# Surrogate-model predictions for materials that may not exist (not simulated directly)

We ran ML-r²SCAN on Be₃BPON₄ in P2₁ (temperature: 300 K) and found that its phonon thermal conductivity of the isotopically pure crystal is 127 W m-1 K-1. When La₃GdO₄Br₄ in P4mm (temperature: 300 K) is calculated with ML-r²SCAN, the phonon thermal conductivity of the isotopically pure crystal is 4 W m-1 K-1. When AgGaP2S6 in Pbca (at 300 K) is calculated with ML-r2SCAN+rVV10, the phonon thermal conductivity of the isotopically pure crystal is 0.8 W m-1 K-1. When Ra₂Sn₃O₈ in Pmmn (temperature: 300) is calculated with ML-r²SCAN, the isotopically pure average lattice thermal conductivity at room temperature (r2SCAN, BTE) is 6 W m-1 K-1. When Ba(N₃)₂ in Fddd is calculated with ML-r²SCAN, the isotopically pure average lattice thermal conductivity at room temperature (r2SCAN, BTE) is 1.1 W m-1 K-1. We ran ML-r2SCAN+rVV10 on HgCaTeSe in R3m and found that its isotopically pure average lattice thermal conductivity at room temperature (r2SCAN, BTE) is 0.8 W m-1 K-1. We ran ML-r2SCAN+rVV10 on KSr₄Bi₃O in I4/mcm (temperature: 300 K) and found that its phonon thermal conductivity of the isotopically pure crystal is 1.3 W m-1 K-1. We ran ML-r²SCAN on Sr₂Sb₂O₇ in Fd3̄m (temperature: 300 K) and found that its phonon thermal conductivity of the isotopically pure crystal is 8 W m-1 K-1.